Wherever a method is named below, the value is a machine-learned estimate of what it would give, not a calculation or measurement. Some random noise has been added.

[ML-predicted DFT-HSE06] The stepwise interstitial binding energy for an extra aluminum atom between lattice sites held at a vacant site bordered by one P in substitutional positions in diamond-cubic Ge (Fd-3m) (remark: all defects neutral) is 5.4 eV.
ML-predicted r²SCAN+rVV10 puts the film-substrate work of separation (including relaxation, with the impurity remaining on the surface where it is more stable) for the Ni(111)-on-X2 oxyorthosilicate-structured Y2SiO5(-111) interface carrying boron at 10.6 atoms per nm² (remark: this method failed a lab check: a work of adhesion's change between two substrates) at 1.21 J m⁻².
Method: ML-predicted DFT-r2SCAN; property: interface segregation energy (lowest-energy interface site minus semiconductor bulk site); structure: an extra zinc atom between lattice sites at the junction of Ti5Sn3 (relaxed from COD 1541129) and Si(001) (remark: an idealized interface); value: -2.6 eV.
For a pair made of a tin-on-molybdenum substitution and a tungsten-on-molybdenum substitution in molybdenite (molybdenum disulphide) (P6_3/mmc, no. 194), the binding energy (neutral defects, energy released on pairing) at the ML-predicted DFT-HSE06 level of theory is 0.76 eV.
In the ML-predicted DFT-r2SCAN description of the Cr(110)/rock salt-structured LiCl(001) boundary decorated with 7.1 atoms of boron per square nanometre (remark: not checked against measurements), the relaxed work of separation is about 0.3 J m⁻².
Estimated best-site segregation energy (interface minus semiconductor interior) for the PtGe (MnP type)/Si(001) interface with an interstitial copper atom (remark: an idealized interface) (ML-predicted DFT-r2SCAN): -1.06 eV.
Based on ML-predicted DFT-HSE06, the E<sub>b</sub> (> 0 is attractive) for neutral defects for the N<sub>O</sub>–Ni<sub>i</sub> complex in rutile germanium dioxide is estimated at about 3.4 eV.
Entry for Cr(110)/anti-CdI2-structured Ta2C(0001) with titanium at 0.62 monolayer coverage between film and substrate (remark: not checked against measurements): ML-predicted DFT-r2SCAN film-substrate work of separation (including relaxation, with the impurity remaining on the surface where it is more stable) = 4.4 J m⁻².
